# Values estimated by a neural network

According to ML-r2SCAN meta-GGA, tetragonal TaInZn₂ (I4/mmm, tetragonal) has a highest plasma frequency of 4.80 eV.
At the ML-r2SCAN meta-GGA level, Sc5Au2Rh2Ga (P4/mbm) shows a highest plasma frequency of 3.74 eV.
According to ML-r2SCAN meta-GGA, Sc2Lu2Ge (C2/c) has a highest plasma frequency of 1.95 eV.
According to ML-r2SCAN meta-GGA, orthorhombic USc₄Ag (Pmma, orthorhombic) has a highest plasma frequency of 2.12 eV.
At the ML-r2SCAN meta-GGA level, tetragonal LiCuIn₄ (I4/mcm, tetragonal) shows a highest plasma frequency of 6.67 eV.
At the ML-r2SCAN meta-GGA level, orthorhombic Lu₇Pd₂Te₂ (Imm2, orthorhombic) shows a highest plasma frequency of 3.74 eV.
According to ML-r2SCAN meta-GGA, SrAu6Mg (R-3m) has a highest plasma frequency of 5.58 eV.
At the ML-r2SCAN meta-GGA level, Pd4Ag3Hg (C2/m) shows a highest plasma frequency of 5.92 eV.